Estimated by a model fitted to DFT

Task: estimate the estimated r2SCAN+rVV10 result for orthorhombic NiGe(101) on a cubic PbS(100) substrate (remark: this method failed a lab check: work of separation).
Answer: interface separation energy 1.18 J m-2

Task: estimate the estimated r2SCAN+rVV10 result for orthorhombic YAlO3(001) on a cubic Li2Se(110) substrate.
Answer: interface separation energy 1.14 J m-2

Task: estimate the estimated r2SCAN+rVV10 result for TiN(001) on TiSi(110) (FeB structure) (remark: this method has passed no lab check, and failed one on pairs that react).
Answer: work of interfacial separation per unit area 1.78 J m-2

Q: What does estimated r2SCAN+rVV10 give for orthorhombic NiSi(011) on a tetragonal TiH2(101) substrate?
A: The interface separation energy is 2.35 J m-2.